Rough figures, taken from calculations and perturbed at random.

Approximate HSE06 hybrid DFT E_mig for 3D diffusion for As-vacancy-assisted migration of As-site Te in GaAs (F-43m, zinc-blende, 2- charge state): 3.03 eV.
With the approximate HSE06 hybrid DFT functional, the E_mig for 3D diffusion for In_i diffusion in ZnS (F-43m, zinc-blende, 3+ charge state) (remark: In r2SCAN a form with the displaced host atom further from the guest, or the host further rearranged, lies up to 0.3 eV below the lowest compact form) works out to about 1.3 eV.
The approximate r2SCAN meta-GGA value of the migration barrier in the (0 0 1) plane for Si-vacancy-assisted migration of Si-site S in SiC (P63mc, 4H, 2- charge state) is 4.5 eV.
Here the E_mig for 3D diffusion for Ga_i diffusion in InP (F-43m, zinc-blende, 1+ charge state) is given by approximate r2SCAN meta-GGA as 1.40 eV.
If you need the E_mig for 3D diffusion for Ge_i diffusion in BN (F-43m, zinc-blende, 2+ charge state), approximate HSE06 hybrid DFT gives about 5.28 eV.
At the approximate r2SCAN meta-GGA level, the migration barrier in the (0 0 1) plane for Zr-vacancy-assisted migration of Zr-site Y in ZrO2 (P42/nmc, tetragonal, 5- charge state) (remark: r2SCAN's barrier changed by -0.88 eV from the smaller supercell to the larger, so it may not be converged in the cell's size; The guest and the vacancy have formal charges of one sign, so they may repel, and be kept together only by the definition; With this defect the whole of the smaller supercell can distort from the tetragonal structure, and fall in r2SCAN by 0.9 eV; The lowest form's or the saddle's largest moves, in the smaller cell and then in HSE06, add up to over 0.8 Å, so HSE06's value is less sure) is about 2.99 eV.
What does approximate HSE06 hybrid DFT give for the E_mig for 3D diffusion of La migration by the interstitial mechanism in BN (F-43m, zinc-blende, charge +3) (remark: In r2SCAN a form with the displaced host atom further from the guest, or the host further rearranged, lies up to 1.0 eV below the lowest compact form)? about 4.2 eV.
The table lists the approximate r2SCAN meta-GGA E_mig for 3D diffusion for Hf_i diffusion in InP (F-43m, zinc-blende, 2+ charge state) as about 1.70 eV.
In approximate r2SCAN meta-GGA, the E_mig for 3D diffusion associated with Ta-vacancy-assisted migration of Ta-site Si in Ta (Im-3m, bcc) is 1.4 eV.
Estimated migration barrier in the (0 0 1) plane for Co_i diffusion in AlN (P63mc, wurtzite, neutral charge state, unpaired electrons: 1) (remark: The lowest form's or the saddle's largest moves, in the smaller cell and then in HSE06, add up to over 0.8 Å, so HSE06's value is less sure) (approximate HSE06 hybrid DFT): 0.8 eV.
We report the approximate HSE06 hybrid DFT migration energy barrier along the [0 0 1] direction for Cu_i diffusion in HfO2 (Pca21, polar orthorhombic, 2+ charge state, unpaired electrons: 1) as 2.3 eV.
As for Cl_i diffusion in Y3Al5O12 (Ia-3d, garnet, 1- charge state) (remark: In r2SCAN a form with the displaced host atom further from the guest, or the host further rearranged, lies up to 0.7 eV below the lowest compact form), the migration energy barrier along the [1 -1 1] direction with approximate r2SCAN meta-GGA comes out at about 0.8 eV.
Question: For Ga migration by the interstitial mechanism in HfSiO4 (I41/amd, zircon-type, charge +3), what is the migration energy barrier along the [0 0 1] direction in approximate r2SCAN meta-GGA? Answer: about 0.3 eV.
The approximate r2SCAN meta-GGA prediction for the migration energy barrier along the [0 1 0] direction of Al-vacancy-assisted migration of Al-site Hf in Al2O3 (C2/m, θ-phase, 2- charge state) is about 2.3 eV.
For the E_mig for 3D diffusion for O-vacancy-assisted migration of O-site N in ZrSiO4 (I41/amd, zircon-type, 1- charge state) (remark: At the highest saddle the closed shell isn't the lowest electronic state), the approximate r2SCAN meta-GGA value is about 3.99 eV.
Approximate r2SCAN meta-GGA puts the migration barrier in the (0 0 1) plane for N_i diffusion in MoS2 (P63/mmc, bulk 2H, neutral charge state, unpaired electrons: 1) at 2.4 eV.
